Estimated by a model fitted to DFT

formula; method; work of separation W_sep [J/m^2]
film of P4_2/mnm MgF2(110) on P6_3/mmc InGaO3(10-10); surrogate r²SCAN+rVV10; 0.6